1. amorphous silicon yttrium scandium oxynitride (Y/(Si+Y+Sc) = 0.3, Sc/(Si+Y+Sc) = 0.09, N/(N+O) = 0.34): an ML model of a learned potential density 3.63 g/cm³
2. I4/mcm CuAl2(211) on R-3m LiCoO2(0001), fit 2: ML-r2SCAN+rVV10 (remark: this method failed a lab check) work of separation 1.16 J/m²
3. a-Hf0.73Al0.14Zn0.13O1.8: ML-r2SCAN+rVV10 (remark: a learned potential made the glass) formation energy -3.47 eV/atom
4. GeNi2Pt2Si (#99): ML-r²SCAN plasma frequency 3.44 eV
5. junction between In0.9375Ga0.0625P and AlAs on GaAs(001): ML-HSE06 + SOC (remark: this method failed a lab check) electron barrier from the first layer into the second 0.30 eV
6. amorphous Sb82Au13Sc5 oxide: ML-r²SCAN (remark: a learned potential made the glass) formation energy -1.78 eV/atom
7. BiMg28Sb5Si2 (#119): ML-r²SCAN estimated band gap 0.00 eV
8. Rh5Ti (#164): ML-vdW-DF-cx formation energy -0.39 eV per atom
9. a-Al0.83Ba0.1Hf0.07O1.48: ML-r2SCAN with HSE06's shift (remark: a learned potential made the glass; this method failed a lab check) estimated Tauc gap 5.83 eV
10. Ge8Hf5Sc8Se24Te6 (#1): ML-r²SCAN mean electron effective mass 0.82 electron masses
11. Ba5CsCu3K2P10 (#166): ML-r2SCAN+rVV10 (remark: without LO-TO splitting) highest zone-center phonon frequency 469 cm⁻¹
12. Pr3Si4Sn4 (#71): ML-r²SCAN plasma frequency 4.21 eV
13. CrCo2Zn (P4/mmm): ML-r²SCAN formation energy 0.11 eV per atom
14. Ga4GeN12SrZn5Zr2 (#1): ML-HSE06 estimated band gap 3.00 eV
15. amorphous Nd0.6Ti0.4O1.7/ML WSe2 stack: ML-r2SCAN with hybrid band edges (remark: a learned potential made the glass; this method failed a lab check; 4f levels left out) electron barrier 2.17 eV
16. Mo(110)/BaO-terminated cubic perovskite-type BaZrO3(001) stack: ML-r2SCAN+rVV10 with HSE06 band edges electron barrier 1.01 eV
17. amorphous Al64Te36 oxide: ML-r2SCAN+rVV10 (remark: a learned potential made the glass) density 4.28 g/cm³
18. InMnO4 (#14): ML-r2SCAN+U mean electron effective mass 2.20 electron masses
19. CSe2Ta2 (0001) (#166): ML-r²SCAN work function 5.15 eV
20. Li2O8P2Zr (#14): ML-HSE06 estimated band gap 6.28 eV
21. ML PtS2 in contact with Ir(110): ML-r2SCAN+rVV10 unrelaxed work of separation 2.30 J/m²
22. VPd2 on 4H-SiC(000-1): ML-r²SCAN interface energy 1.07 J/m²
23. Ti3Se4(11-20) on YOF(0001): ML-r2SCAN+rVV10 with HSE06 band edges (remark: this method failed a lab check) electron barrier 2.34 eV
24. NiBe3AlO5 (P63mc), (10-10) surface: ML-r²SCAN ionization potential 3.90 eV